Machine-learning estimates, not calculations

formula  case  theory  association energy for Lu_Hf(-1) + C_i(+4) → Lu_Hf–C_i(+3) [eV]
monoclinic HfO2  complex of substitutional Lu on the Hf sublattice and a C_i interstitial  ML-HSE06  1.21